Machine-learning estimates, not calculations

gallium mononitride (GaN), native nitrogen interstitial adjacent to interstitial chromium by ML-HSE → binding energy for neutral defects (positive = bound) 2.22 eV